A fitted model's guesses for real and hypothetical materials (not first-principles results).

According to ML-r²SCAN+rVV10 with HSE06 band edges, ScF3(110) [Pm-3m] on top of ScAlN2(100) [Pmc2_1] [wurtzite (11-20)] has a valence band offset E_v(ScF3) − E_v(ScAlN2) of -4.45 eV.

According to ML-r²SCAN+rVV10 with HSE06 band edges, RbHoS2(0001) [R-3m] on top of K2HgO2(110) [I4/mmm] (remark: 4f levels left out) has a valence band offset E_v(RbHoS2) − E_v(K2HgO2) of 2.15 eV.